Surrogate-model predictions

When the Te_O-H_i pair in monoclinic HfO2 is calculated with ML-estimated HSE06 (remark: shallow levels aren't counted), the transition level above valence band (+1/-1) is 4.03 eV.
When a single Zn atom replacing W in the first coordination shell of K at an interstitial site in bulk 2H-WSe2 is calculated with ML-predicted HSE06 (remark: shallow levels aren't counted), the +1/0 level, VBM-referenced is 0.06 eV.
When Sb occupying one Ca site in the first coordination shell of a single Si atom replacing Ca in fluorite CaF2 is calculated with ML-HSE06 (remark: shallow levels aren't counted), the E(+3/+1) − E_VBM is 5.63 eV.
We ran ML-HSE06 on B on Ga's site next to Ti on Ga's site in wurtzite GaN in P63mc (remark: shallow levels aren't counted) and found that its transition level above valence band (+1/0) is 2.8 eV.
When the first-neighbour pair formed by the K interstitial and the Mo-on-Ga substitution in β-Ga2O3 is calculated with ML-estimated HSE06 (remark: shallow levels aren't counted), the energy of the +2/+1 transition above the valence band top is 2.71 eV.
When an extra Mn atom between lattice sites with a single N atom replacing Si as its nearest neighbour in silicon is calculated with surrogate HSE06 (remark: shallow levels aren't counted), the transition level above valence band (+1/0) is 0.54 eV.
We ran ML-predicted HSE06 on Be on C's site next to interstitial K in C in Fd-3m (remark: shallow levels aren't counted) and found that its ε(+1/0) above the valence band maximum is 0.87 eV.
We ran surrogate HSE06 on a complex of boron on the molybdenum site and zinc substituting for molybdenum in bulk 2H-MoS2 (remark: shallow levels aren't counted) and found that its transition level above valence band (-2/-3) is 1.05 eV.
We ran estimated HSE06 on Mn occupying one C site in the first coordination shell of one Sc atom in place of a host Si atom in 4H-SiC (remark: shallow levels aren't counted) and found that its ε(+1/0) above the valence band maximum is 1.29 eV.
We ran estimated HSE06 on interstitial Co next to interstitial Na in diamond-cubic Ge (remark: shallow levels aren't counted) and found that its +2/0 ionization level above the VBM is 0.65 eV.
We ran surrogate HSE06 on the Hf_Al-Mn_i complex in α-Al2O3 (remark: shallow levels aren't counted) and found that its +1/0 charge-state transition energy above the VBM is 6.18 eV.
When the Ga_O-Ge_Mg pair in MgO in Fm-3m is calculated with ML-predicted HSE06 (remark: shallow levels aren't counted), the transition level above valence band (-1/-2) is 6.29 eV.